Estimates for ideal, clean interfaces

film of hexagonal Ta₅N₆ (101̄0) on fergusonite GdNbO₄ (110) by ML-estimated r2SCAN+rVV10 (remark: this method failed a lab check: work of separation) => ideal work of separation (W_sep) 2.12 J/m²
I4/mmm Gd2BiO2(001) on Fm-3m SrS(100) by ML-estimated r2SCAN+rVV10 (remark: this method failed a lab check: work of separation) => ideal work of separation (W_sep) 0.91 J/m²